Values estimated by a neural network for real and hypothetical materials (not first-principles results).

Calculations on the HfGa<sub>3</sub>/AlSb(001) contact with ML-r²SCAN yield an interface energy of 1.00 J/m².
Calculations on the (110) surface of Li2Ga [Cmcm] with ML-r²SCAN yield a surface energy of 0.69 J/m².
Calculations on KTaO3/LaGa0.25Sc0.75O3 on Ba0.5Ca0.5GeO3(001) with an ML model of a dielectric-dependent hybrid+SOC (remark: this method failed a lab check) yield a hole barrier from the first layer into the second of -0.34 eV.
With ML-r2SCAN+rVV10 with HSE06 band edges, we obtain for Im-3m Nb(110) on Pm-3m TlBr(110) (remark: this method failed a lab check) an electron barrier of -0.10 eV.